LaLuO<sub>3</sub>/Sr<sub>0.5</sub>Ca<sub>0.5</sub>Hf<sub>0.75</sub>Sn<sub>0.25</sub>O<sub>3</sub>, pseudomorphic on SrZr<sub>0.25</sub>Sn<sub>0.75</sub>O<sub>3</sub>(001) | an ML model of a dielectric-dependent hybrid with spin–orbit coupling (remark: this method failed a lab check) | CBO (Sr<sub>0.5</sub>Ca<sub>0.5</sub>Hf<sub>0.75</sub>Sn<sub>0.25</sub>O<sub>3</sub> relative to LaLuO<sub>3</sub>) -0.99 eV
IrNi<sub>4</sub>Ta<sub>2</sub>(110) slab (C2/m) | ML-r²SCAN | electron work function 4.54 eV
Ba<sub>2</sub>Ge<sub>4</sub>La<sub>10</sub>Mg<sub>8</sub>Ni<sub>15</sub>Rh (P4mm) | ML-r²SCAN | ω<sub>p</sub> 2.39 eV
BH<sub>22</sub>C<sub>17</sub>N<sub>11</sub>O<sub>10</sub> (Fd-3m) | ML-HSE | estimated band gap 5.33 eV
amorphous Al70Sb30 oxide | an ML model of a learned potential | mass density (ρ) 3.69 g/cm^3
amorphous Ge45Ga7Se48 | ML-r²SCAN+D3 (remark: a learned potential made the glass) | estimated electronic gap not counting tail states 1.47 eV
amorphous Sb26Te74 | an ML model of a learned potential | mass density (ρ) 6.09 g/cm^3
BaN<sub>3</sub>Ru (Cmcm) | ML-r²SCAN | formation enthalpy -0.36 eV per atom